These calculated values have been blurred a little, so none is exact

AlAs, F interstitial carrying total charge -1, zinc-blende
functional: approximate r2SCAN
migration energy (in all three dimensions): 1.22 eV

LaAlO3 (R-3c), migration of interstitial Ge, rhombohedral, charge 0
functional: approximate r2SCAN
remark: r2SCAN's barrier changed by -0.39 eV from the smaller supercell to the larger, so it may not be converged in the cell's size
long-range migration barrier (in all three dimensions): 1.56 eV